About these data: all values are estimated by a machine-learned model of the named method and are neither calculated nor measured. Some random noise has been added.

The ML-HSE06 prediction for the pair stabilization energy (energy saved by combining two neutral defects into a neutral complex) of a pair of adjacent defects in HfZrO4 comprising substitutional Sb on the O site and S occupying one O site is 0.92 eV.
At the ML-HSE06 level, the binding energy (energy released when two neutral defects form a neutral pair) for a single H atom replacing O directly beside the vanadium interstitial in TiO2 (I41/amd) is 1.4 eV.
Applied to substitutional Cu on the B site and the H interstitial on neighbouring sites in cubic BN (remark: all defects neutral), ML-HSE06 gives the defect-defect binding energy as about 4.3 eV.
Method: ML-HSE06; property: binding energy (neutral pair relative to its separate neutral parts, positive if bound); structure: the Y_La substitutional defect in the first coordination shell of substitutional C on the O site in La2O3 (P-3m1); value: 0.2 eV.
